## hexagonal RbCdP [P63/mmc], for T = 300 K
ML-r²SCAN+rVV10 results
κL (isotopically pure): 3.3 W/m-K

## trigonal Mg2In2S5 [P-3m1], for T = 300 K
ML-r²SCAN+rVV10 results
κL (isotopically pure): 6.1 W/m-K

## MgGeIrO6 [P-31c], at 300 K
ML-DFT-r2SCAN results
κL (isotopically pure): 10.4 W/m-K

## orthorhombic Li28Fe7Co7TeS28 [P212121], temperature: 300
ML-DFT-r2SCAN results
isotropic average of the lattice thermal conductivity tensor at 300 K without isotopic disorder (phonon Boltzmann equation, r2SCAN meta-GGA): 1.95 W/m-K

## PtS2 [Pbca], at 300 K
ML-r²SCAN+rVV10 results
κL (isotopically pure): 49 W/m-K

## Y2GeBr2 [R-3m]
ML-r²SCAN+rVV10 results
isotropic average of the lattice thermal conductivity tensor at 300 K without isotopic disorder (phonon Boltzmann equation, r2SCAN meta-GGA): 5.7 W/m-K

## Ca2SF2 [I4/mmm], at 300 K
ML-r²SCAN+rVV10 results
κL (isotopically pure): 7.1 W/m-K

## tetragonal Rb5BO2Te [P4/mmm], for T = 300 K
ML-r²SCAN+rVV10 results
κL (isotopically pure): 0.83 W/m-K

## monoclinic K2Li2USe4 [C2/m], for T = 300 K
ML-r²SCAN+rVV10 results
κL (isotopically pure): 2.07 W/m-K

## Pr6TeO12 [P-1], at 300 K
ML-DFT-r2SCAN results
κL (isotopically pure): 4.5 W/m-K

## rhombohedral NaLi6TaO6 [R-3m], for T = 300 K
ML-DFT-r2SCAN results
κL (isotopically pure): 7.6 W/m-K

## CsClO3 [P1], temperature: 300
ML-DFT-r2SCAN results
isotropic average of the lattice thermal conductivity tensor at 300 K without isotopic disorder (phonon Boltzmann equation, r2SCAN meta-GGA): 0.65 W/m-K

## triclinic SrPtAs2O5 [P-1], for T = 300 K
ML-DFT-r2SCAN results
κL (isotopically pure): 2.19 W/m-K

## SrCu2SiS4 [I-42m]
ML-r²SCAN+rVV10 results
isotropic average of the lattice thermal conductivity tensor at 300 K without isotopic disorder (phonon Boltzmann equation, r2SCAN meta-GGA): 1.63 W/m-K

## FeVO(PO4) [C2/c], at 300 K
ML-DFT-r2SCAN results
κL (isotopically pure): 4.8 W/m-K

## orthorhombic barium dimolybdate [Cmc21], for T = 300 K
ML-DFT-r2SCAN results
κL (isotopically pure): 1.68 W/m-K

## tetragonal Ca3Si2Te8Os2Pd6 [P-4], for T = 300 K
ML-DFT-r2SCAN results
κL (isotopically pure): 0.63 W/m-K

## monoclinic trisodium niobate [P2/c]
ML-DFT-r2SCAN results
isotropic average of the lattice thermal conductivity tensor at 300 K without isotopic disorder (phonon Boltzmann equation, r2SCAN meta-GGA): 2.80 W/m-K

## orthorhombic zirconium nitride bromide [Cmme], for T = 300 K
ML-r²SCAN+rVV10 results
κL (isotopically pure): 9.8 W/m-K

## triclinic CaV2InAs3O13 [P-1], for T = 300 K
ML-r²SCAN+U results
κL (isotopically pure): 2.25 W/m-K

## tetragonal V2Cu2Ag3Sb20AuS36 [P-4m2]
ML-DFT-r2SCAN results
isotropic average of the lattice thermal conductivity tensor at 300 K without isotopic disorder (phonon Boltzmann equation, r2SCAN meta-GGA): 0.62 W/m-K

## rhombohedral AgUS3 [R3c]
ML-r²SCAN+rVV10 results
isotropic average of the lattice thermal conductivity tensor at 300 K without isotopic disorder (phonon Boltzmann equation, r2SCAN meta-GGA): 1.16 W/m-K

## Sr3Cu2Si2SeO4 [P1]
ML-r²SCAN+rVV10 results
isotropic average of the lattice thermal conductivity tensor at 300 K without isotopic disorder (phonon Boltzmann equation, r2SCAN meta-GGA): 1.42 W/m-K

## trigonal Al2InBN4 [P-3m1], for T = 300 K
ML-DFT-r2SCAN results
κL (isotopically pure): 44 W/m-K